At the ML-r2SCAN level, Al31RhO48 (space group R3) shows a shear modulus of 165 GPa.

According to ML-r2SCAN+rVV10, HgMgP2O7 (space group P-3) has a shear modulus of 43 GPa.

According to ML-PBEsol, Th2B2C3 (space group C2/m) has a shear modulus of 93 GPa.

At the ML-r2SCAN level, Cs4H2IBr (space group P2/m) shows a shear modulus of 6 GPa.

According to ML-r2SCAN, CaTe2O5 (space group Pbcn) has a shear modulus of 20 GPa.

According to ML-r2SCAN, Y2Zr2FeCo2Cu (space group P-3m1) has a shear modulus of 45 GPa.

At the ML-r2SCAN level, Sn6Pt4Y (space group I-42m) shows a shear modulus of 30 GPa.

According to ML-r2SCAN, MgV3N4 (space group Cm) has a shear modulus of 140 GPa.

According to ML-r2SCAN+U+rVV10, SnFe2CuO6 (space group R3) has a shear modulus of 74 GPa.

At the ML-r2SCAN level, Ti4O6(OH)4·H2O (space group Cc) shows a shear modulus of 38 GPa.

At the ML-r2SCAN level, YNaCr2O8 (space group I-4) shows a shear modulus of 40 GPa.

According to ML-r2SCAN, Al2CoLa5 (space group Pbam) has a shear modulus of 18 GPa.